Surrogate-model predictions

[ML-estimated r2SCAN+rVV10] P63/mmc Hf(0001) grown on P6/mmm FeSn(0001): work of separation (WoS) = 4.12 J/m^2
[ML-estimated r2SCAN+rVV10] Pnma Nb2C(201) grown on Fm-3m TbAs(100): work of separation (WoS) = 2.32 J/m^2
[ML-estimated r2SCAN+rVV10] Fm-3m Au(111) grown on Pm-3m K3AuO(110) (remark: this method failed a lab check: work of separation): work of separation (WoS) = 0.6 J/m^2
[ML-estimated r2SCAN+rVV10] I4/mmm TaNi2(001) grown on Pm-3m FeRh(110): work of separation (WoS) = 4.01 J/m^2
[ML-estimated r2SCAN+rVV10] Pnma PdGe(111) on P63mc BeO(10-10) (remark: this method failed a lab check: work of separation): work of separation (WoS) = 0.84 J/m^2
[ML-estimated r2SCAN+rVV10] Tl(0001) on Si-ended RuSi(111) (caesium chloride structure) (remark: this method has passed no lab check, and failed one on pairs that react): interfacial cleavage energy = 1.34 J/m^2
[ML-estimated r2SCAN+rVV10] P21/c MoO2(100) on P63/mmc Al5C3N(0001) (remark: this method failed a lab check: work of separation): work of separation (WoS) = 1.52 J/m^2
[ML-estimated r2SCAN+rVV10] Im-3m Mo(100) grown on Fm-3m LaTe(100): work of separation (WoS) = 2.53 J/m^2